Machine-learning estimates, not calculations

monoclinic ZrO2 (P21/c), Ga on Zr's site next to interstitial Cr
functional: ML-HSE
binding energy (positive if they attract) (between neutral defects): 4.08 eV

indium(III) phosphide, C-C pair (C_P–C_In)
functional: ML-HSE
binding energy (positive if they attract) (C_In(+1) + C_P(-1) → C_In–C_P(0)): 0.75 eV